Throughout this document, values are a machine-learned model's estimates of what the named functional would produce, not calculations or measurements. Some random noise has been added.

Turning to Ge on a host lattice site at the buried interface of V3Ge-covered Si(001) (remark: an idealized interface), the ML-predicted r2SCAN dopant segregation energy amounts to about 0.1 eV.
As for the Sb_Si substitutional defect at the boundary between SiGe(001) and a film of amorphous SrO (remark: an idealized interface; a learned potential made the glass), the energy of segregation (dopant at the optimal interface site minus dopant in the semiconductor) with ML-predicted r2SCAN comes out at 0.1 eV.
Method: ML-predicted r2SCAN; property: dopant segregation energy (best interface site relative to the semiconductor interior, negative if the interface is preferred); structure: Ga at a site normally held by Si at the Si(001) face beneath a layer of Mo3Ga (remark: an idealized interface); value: -1.17 eV.
With exchange and correlation described by ML-predicted r2SCAN, the dopant segregation energy (best interface site relative to the semiconductor interior, negative if the interface is preferred) for Mg occupying one Si site placed at the NbRh3 (relaxed from COD 1539040)-on-Si(001) interface (remark: an idealized interface) is -3.1 eV.
The predicted best-site segregation energy (interface minus semiconductor interior) for an extra Ru atom between lattice sites where NiGe meets Si(111) (remark: an idealized interface), using ML-predicted r2SCAN, is -1.9 eV.
As for a substitutional As atom at the buried interface of Mo3Ge (A15)-covered SiGe(110) (remark: an idealized interface), the interfacial segregation energy with ML-predicted r2SCAN comes out at -0.9 eV.
ML-predicted r2SCAN | Pt at an interstitial site at an interface site in the NbIr (relaxed from COD 2310164)/Si(001) stack (remark: an idealized interface) | interface segregation energy (referenced to the dopant inside the semiconductor, negative if the best interface site attracts it) | -2.4 eV
Here the segregation energy (minimum dopant energy over interface sites minus its energy within the semiconductor) for an interstitial H atom at an interface site in the PdSn3/Si(110) stack (remark: an idealized interface) is given by ML-predicted r2SCAN as -1.4 eV.
In the ML-predicted r2SCAN description of a single Sn atom replacing Si at the buried interface of Tm-covered SiGe(001) (remark: an idealized interface), the segregation energy is about -0.2 eV.
In ML-predicted r2SCAN, the interface segregation energy (referenced to the dopant inside the semiconductor, negative if the best interface site attracts it) associated with Zr3Cu4Si2 on Si(110) with Al occupying one Si site at the interface (remark: an idealized interface) is -1.4 eV.
In this work, the segregation energy (negative when the best interface site is more stable than a site inside the semiconductor) for one Al atom in an interstitial position at the TaB2/Si(110) interface (remark: an idealized interface) at the ML-predicted r2SCAN level is about -2.1 eV.
For the Te-on-Si substitution at the NiSi2/Si(110) interface (remark: an idealized interface), ML-predicted r2SCAN gives the energy of segregation (dopant at the optimal interface site minus dopant in the semiconductor) as about -1.28 eV.
Property: interfacial segregation energy; system: one Sn atom in place of a host Ge atom at the interface of Ge(111) with an overlayer of PdSi (MnP type) (remark: an idealized interface); ML-predicted r2SCAN value: -0.36 eV.
